| crystal | space group | case | functional | remark | result |
|---|---|---|---|---|---|
| Ag7 Hg2 Sn3 | No. 12 | - | ML-r2SCAN meta-GGA | - | shear modulus 14.4 GPa |
| Al2 Bi2 Ni3 O9 | No. 74 | - | ML-r2SCAN+U | - | bulk modulus 157 GPa |
| amorphous Fe59B27Y14 | - | - | ML-r2SCAN meta-GGA | a learned potential made the glass | formation energy -0.02 eV/atom |
| Al5 O7 | No. 2 | - | ML-r2SCAN meta-GGA | - | energy of formation -3.13 eV per atom |
| Mn1 O8 Se2 Zn1 | No. 119 | - | ML-r2SCAN+U | - | mean electron mass 0.40 electron masses |
| C4 In3 Nb8 Pt1 | No. 123 | - | ML-r2SCAN, from the Fermi surface | - | mean plasma frequency 3.16 eV |
| Ag3 S4 Ti1 | No. 31 | neutral silver vacancy (VAg), in the silver-rich limit | ML-r2SCAN meta-GGA | - | defect formation energy 1.13 eV |
| MgGeO3 | C2/c | Si on Ge's site | ML-r2SCAN with HSE06 band edges | further charges may be stable | transition level above valence band (0/-1) 4.82 eV |
| Ga1 Ge1 Se5 V1 | No. 115 | gallium vacancy migration, ion charge: 2, path: the easiest | ML-r2SCAN on a learned potential's paths | - | migration barrier 1.13 eV |
| AlPO4 (10-10)/HfSiO4 (110) interface | - | - | ML-r2SCAN+rVV10 | this method failed a lab check | work of separation 1.05 J/m² |
| amorphous B70Bi22Zr8 oxide | - | - | ML-r2SCAN meta-GGA | a learned potential made the glass | static dielectric constant 9.6 |
| Zn (0001) on a WO2 (111) substrate | - | - | ML-r2SCAN+rVV10 | this method failed a lab check | work of separation 1.03 J/m² |